Neural-network predictions (not simulated directly):

Na2Al3Fe2Ag3S10 (Cm), S on Al's site
functional: ML-r2SCAN with HSE06 band edges
remark: further charges may be stable
transition level above valence band (+1/0): 0.42 eV

Zr4FeAs (P4/mcc)
functional: ML-r²SCAN
estimated band gap: 0.00 eV

C$_{15}$H$_{14}$F$_{2}$O$_{3}$S (P$\bar{1}$)
functional: ML-r2SCAN+rVV10
mean electron mass: 8.2 m_e

bilayer Nb2PtS6
functional: ML-r2SCAN+rVV10
remark: this method failed a lab check
work of separation: 0.352 J/m²

hexagonal cadmium sulfide (10$\bar{1}$0)/Mg$_{2}$NF(101)
functional: ML-r2SCAN+rVV10 with HSE06 band edges
valence offset (film less substrate): -0.40 eV

BBr$_{4}$Cl$_{5}$GaPa (Pnna)
functional: ML-r²SCAN
mean electron mass: 37 m_e

Rh(111) on HfGeO4(112) (scheelite structure)
functional: ML-r2SCAN+rVV10 with HSE06 band edges
electron barrier: 3.10 eV

junction between aluminum phosphide and germanium, (110) orientation, at the in-plane lattice constant of GaAs
functional: ML-HSE06 with spin–orbit coupling
remark: this method failed a lab check
electron barrier from the first layer into the second: 0.27 eV